Estimates from a network trained on simulations for possibly hypothetical materials:

Rh2HfAl in Fm-3m, Al and Rh on each other's sites, charge: 0 by ML-r2SCAN -> energy cost of swapping two nearby atoms 1.9 eV